A fitted model's guesses for possibly hypothetical materials (not simulated directly).

Calculations on Eu on Pb's site in Pb5ZrTi4O15 (space group Cmm2) (in the growth that favours it most) with ML-r²SCAN with HSE06 band edges (remark: further charges may be stable) yield a formation energy with Fermi level in mid gap of 0.1 eV.
Calculations on the point defect F_O in YZnPO (space group R-3m, No. 166) (growth conditions most conducive to defect formation) with ML-r²SCAN with HSE06 band edges (remark: further charges may be stable) yield a formation energy with Fermi level in mid gap of 0.8 eV.
With an ML model of the study of a defect (r²SCAN+rVV10, against HSE06's band edges), we obtain for the point defect Ca_Er in Er3YPt4O14 (space group R-3m, No. 166) (remark: further charges may be stable) a defect's formation energy in mid-gap, under the growth that favours it of -0.2 eV.
Calculations on the point defect H_i in LaCuO2 (space group R-3m, No. 166) (growth conditions most conducive to defect formation) with ML-r²SCAN with HSE06 band edges (remark: further charges may be stable) yield a formation energy with Fermi level in mid gap of 1.7 eV.
With ML-r²SCAN+rVV10 with HSE06 band edges, we obtain for the point defect Ba_K in K2ZnTe2 (space group Ibam, No. 72) (growth conditions most conducive to defect formation) (remark: further charges may be stable) a formation energy with Fermi level in mid gap of 0.4 eV.
With ML-r²SCAN with HSE06 band edges, we obtain for the point defect Tl_P in CdP2 (space group I4122, No. 98) (growth conditions most conducive to defect formation) (remark: further charges may be stable) a formation energy with Fermi level in mid gap of 1.7 eV.
Calculations on the point defect F_O in CrO3 (space group R-3c, No. 167) (growth conditions most conducive to defect formation) with ML-r²SCAN with HSE06 band edges (remark: further charges may be stable) yield a formation energy with Fermi level in mid gap of -0.1 eV.
Calculations on Cd on Al's site in Al2O3 (space group R-3c) (in the growth that favours it most) with ML-r²SCAN with HSE06 band edges (remark: further charges may be stable) yield a formation energy with Fermi level in mid gap of 1.8 eV.
With ML-r²SCAN with HSE06 band edges, we obtain for the point defect Zn_i in Ni4ZnO5 (space group C2/m, No. 12) (growth conditions most conducive to defect formation) (remark: further charges may be stable) a formation energy with Fermi level in mid gap of 4.7 eV.
With an ML model of the study of a defect (r²SCAN, against HSE06's band edges), we obtain for the point defect Cl_i in Aurivillius-phase Bi2W2O9 (space group Pbcn, No. 60) (remark: further charges may be stable) a defect's formation energy in mid-gap, under the growth that favours it of 3.8 eV.
With ML-r²SCAN+rVV10 with HSE06 band edges, we obtain for the point defect Mg_Al in AgCdAlTe3 (space group Cm, No. 8) (growth conditions most conducive to defect formation) (remark: further charges may be stable) a formation energy with Fermi level in mid gap of -0.1 eV.
Calculations on the point defect V_Zr in BaZrO3 (space group Pnma, No. 62) (growth conditions most conducive to defect formation) with ML-r²SCAN with HSE06 band edges (remark: further charges may be stable) yield a formation energy with Fermi level in mid gap of 2.3 eV.
With ML-r²SCAN+rVV10 with HSE06 band edges, we obtain for the point defect As_Se in LiInSe2 (space group Pna21, No. 33) (growth conditions most conducive to defect formation) (remark: further charges may be stable) a formation energy with Fermi level in mid gap of 1.2 eV.
Calculations on the point defect Cd_i in MgCd2Te3 (space group Cc, No. 9) (growth conditions most conducive to defect formation) with ML-r²SCAN+rVV10 with HSE06 band edges (remark: further charges may be stable) yield a formation energy with Fermi level in mid gap of 1.4 eV.
With ML-r²SCAN with HSE06 band edges, we obtain for the point defect V_Ru in RuP2O7 (space group P-1, No. 2) (growth conditions most conducive to defect formation) (remark: further charges may be stable) a formation energy with Fermi level in mid gap of 4.8 eV.
With ML-r²SCAN+rVV10 with HSE06 band edges, we obtain for the point defect V_Ga in CdGa4S7 (space group C2, No. 5) (growth conditions most conducive to defect formation) (remark: further charges may be stable) a formation energy with Fermi level in mid gap of 2.1 eV.
Calculations on the point defect Re_Ac in AcNiReO6 (space group P312, No. 149) (growth conditions most conducive to defect formation) with ML-r²SCAN with HSE06 band edges (remark: further charges may be stable) yield a formation energy with Fermi level in mid gap of 1.4 eV.
With ML-r²SCAN with HSE06 band edges, we obtain for Ti on Zn's site in HgZnSe2 (space group Pmn21) (in the growth that favours it most) (remark: further charges may be stable) a formation energy with Fermi level in mid gap of 0.7 eV.
Calculations on a praseodymium-for-indium substitution in InS3Sc (space group Cmc2_1, no. 36) (under the most favorable growth conditions for the defect) with ML-r²SCAN+rVV10 with HSE06 band edges (remark: further charges may be stable) yield a formation energy with Fermi level in mid gap of 1.1 eV.
With an ML model of the study of a defect (r²SCAN, against HSE06's band edges), we obtain for O vacancy in Hf3SiO8 (space group P-43m) (remark: further charges may be stable) a defect's formation energy in mid-gap, under the growth that favours it of 0.0 eV.
Calculations on the point defect V_Zn in PbZnO2 (space group P63mc, No. 186) (growth conditions most conducive to defect formation) with ML-r²SCAN with HSE06 band edges (remark: further charges may be stable) yield a formation energy with Fermi level in mid gap of 2.0 eV.
Calculations on the point defect Mg_Al in CsAlTe2 (space group I-42d, No. 122) with an ML model of the study of a defect (r²SCAN, against HSE06's band edges, with one trapped carrier's self-interaction removed) (remark: further charges may be stable) yield a defect's formation energy in mid-gap, under the growth that favours it of -0.1 eV.
With ML-r²SCAN+rVV10 with HSE06 band edges, we obtain for Ge on Sb's site in Ga4Sb3As (space group P-43m) (in the growth that favours it most) (remark: further charges may be stable) a formation energy with Fermi level in mid gap of 0.0 eV.
Calculations on the point defect Na_Ca in Ca4ZrN4 (space group P-1, No. 2) (growth conditions most conducive to defect formation) with ML-r²SCAN with HSE06 band edges (remark: further charges may be stable) yield a formation energy with Fermi level in mid gap of 1.2 eV.
With ML-r²SCAN with HSE06 band edges, we obtain for F on O's site in LaTa3O9 (space group Pnma) (in the growth that favours it most) (remark: further charges may be stable) a formation energy with Fermi level in mid gap of -1.4 eV.
With ML-r²SCAN with HSE06 band edges, we obtain for the point defect Si_As in FeAs4 (space group C2221, No. 20) (growth conditions most conducive to defect formation) (remark: further charges may be stable) a formation energy with Fermi level in mid gap of 0.5 eV.
With ML-r²SCAN with HSE06 band edges, we obtain for the point defect V_Sr in SrCa26(O2)27 (space group I4/mmm, No. 139) (growth conditions most conducive to defect formation) (remark: further charges may be stable) a formation energy with Fermi level in mid gap of -0.4 eV.
Calculations on the point defect Si_Al in ordered Ga0.25Al0.75N (space group Cm, No. 8) (growth conditions most conducive to defect formation) with ML-r²SCAN with HSE06 band edges (remark: further charges may be stable) yield a formation energy with Fermi level in mid gap of -0.2 eV.
With ML-r²SCAN with HSE06 band edges, we obtain for the point defect Pa_Cu in CuPaO2 (space group R-3m, No. 166) (growth conditions most conducive to defect formation) (remark: further charges may be stable) a formation energy with Fermi level in mid gap of 4.7 eV.
With ML-r²SCAN+rVV10 with HSE06 band edges, we obtain for the point defect Lu_Cu in BaCuScTe2Se (space group Cmcm, No. 63) (growth conditions most conducive to defect formation) (remark: further charges may be stable) a formation energy with Fermi level in mid gap of 2.3 eV.
With ML-r²SCAN+rVV10 with HSE06 band edges, we obtain for the point defect Pd_Ag in AgInGeTe4 (space group I-4, No. 82) (growth conditions most conducive to defect formation) (remark: further charges may be stable) a formation energy with Fermi level in mid gap of 1.0 eV.
Calculations on the point defect Sr_Ba in BaAgAuSe3 (space group P21/m, No. 11) (growth conditions most conducive to defect formation) with ML-r²SCAN+rVV10 with HSE06 band edges (remark: further charges may be stable) yield a formation energy with Fermi level in mid gap of 0.2 eV.